Formula & Space group & Functional & Result \\
\hline
Sc-Rh-Pd compound Sc$_2$RhPd$_5$ & Pbam & ML-r²SCAN & plasma energy ħω_p 4.31 eV \\
Sr$_4$P$_3$C$_5$ & C2/m & ML-r2SCAN, from the Fermi surface & ⟨ω$_p$⟩ 2.22 eV \\
Hf6Mo5Sn & Immm & ML-r²SCAN & plasma energy ħω_p 3.88 eV \\
GaHf$_3$N$_2$ (gallium hafnium nitride) & P6$_3$/mmc & ML-r2SCAN+rVV10 & plasma energy ħω_p 3.21 eV \\
La$_3$AsTe$_2$ & P-3m1 & ML-r2SCAN+rVV10 & plasma energy ħω_p 3.93 eV \\
Ta-Co-Ir-Pd compound Ta$_2$Co$_2$IrPd$_2$ & P-42m & ML-r²SCAN & plasma energy ħω_p 2.95 eV \\
Ce-Au-Sn compound Ce$_2$AuSn$_3$ & P6$_3$/mmc & ML-r²SCAN & plasma energy ħω_p 1.77 eV \\
Nb-Cr-Rh compound NbCrRh$_6$ & P-6m2 & ML-r²SCAN & plasma energy ħω_p 4.24 eV \\
Nd14Al22Co4Si3Ge28 & Cmmm & ML-r²SCAN & plasma energy ħω_p 2.18 eV \\
CrTi4S8 & R-3m & ML-r²SCAN & plasma energy ħω_p 2.46 eV \\
Ta$_2$NbN$_4$ (tantalum niobium nitride) & I4/mmm & ML-r2SCAN, from the Fermi surface & ⟨ω$_p$⟩ 5.95 eV \\
Gd$_{12}$AgTe$_2$Au$_3$S$_8$O$_4$ & Pmmm & ML-r2SCAN+rVV10 & plasma energy ħω_p 1.86 eV \\
Ca3Te4Ge4 & Immm & ML-r²SCAN & plasma energy ħω_p 3.21 eV \\
Cu-Ga-Al compound Cu$_2$GaAl$_3$ & P-4m2 & ML-r²SCAN & plasma energy ħω_p 8.08 eV \\
TiIrGe (titanium iridium germanide) & Pnma & ML-r²SCAN & plasma energy ħω_p 2.56 eV \\
TaFeP & Cmcm & ML-r2SCAN, from the Fermi surface & ⟨ω$_p$⟩ 2.28 eV \\
Ca-Ag-Al compound CaAg$_3$Al$_3$ & P2$_1$/m & ML-r²SCAN & plasma energy ħω_p 4.37 eV \\
Hg-Ru-Sn compound HgRuSn$_4$ & Pbam & ML-r²SCAN & plasma energy ħω_p 3.08 eV \\
La-Zr-Ga-Pd compound La$_{10}$Zr$_2$Ga$_3$Pd$_9$ & Fm-3m & ML-r²SCAN & plasma energy ħω_p 2.07 eV \\
Sc-Hf-Co compound Sc$_5$HfCo$_6$ & Cmmm & ML-r²SCAN & plasma energy ħω_p 4.19 eV \\
MgGaGe$_2$ (magnesium gallium germanide) & Cmcm & ML-r²SCAN & plasma energy ħω_p 5.94 eV \\
Fe$_5$GaP (iron gallium phosphide) & P4/mmm & ML-r²SCAN & plasma energy ħω_p 3.50 eV \\
YMn2Cu4Au4 & Immm & ML-r²SCAN & plasma energy ħω_p 3.87 eV \\
Mg$_8$In$_4$SnP$_4$Os$_4$O & Pmm2 & ML-r²SCAN & plasma energy ħω_p 2.90 eV \\